Estimates for ideal, clean interfaces

* Fm-3m Cu(111) on Pm-3m CsBr(110): ML-estimated r2SCAN+rVV10 (remark: this method failed a lab check: work of separation) W$_{sep}$ 0.4 J/m2
* Ti$_{2}$AlC(0001) on top of Sn(100): ML-estimated r2SCAN+rVV10 W$_{sep}$ 3.3 J/m2
* AcH$_{2}$(111) on top of Sn(110): ML-estimated r2SCAN+rVV10 W$_{sep}$ 1.3 J/m2
* Ta$_{2}$B(101) on top of Co$_{2}$MnSi(110): ML-estimated r2SCAN+rVV10 W$_{sep}$ 4.4 J/m2
* CuScO$_{2}$(11$\bar{2}$2) on top of LiBr(110): ML-estimated r2SCAN+rVV10 W$_{sep}$ 1 J/m2
* FePt(101) on top of InSe(0001) [P$\bar{6}$m2]: ML-estimated r2SCAN+rVV10 (remark: this method failed a lab check: work of separation) W$_{sep}$ 0.7 J/m2
* Au(111) on top of rhombohedral LaAlO$_{3}$(0001): ML-estimated r2SCAN+rVV10 (remark: this method failed a lab check: work of separation) W$_{sep}$ 0.7 J/m2
* LaRu$_{2}$(100) on top of BaSe$_{3}$(001): ML-estimated r2SCAN+rVV10 (remark: this method failed a lab check: work of separation) W$_{sep}$ 2.7 J/m2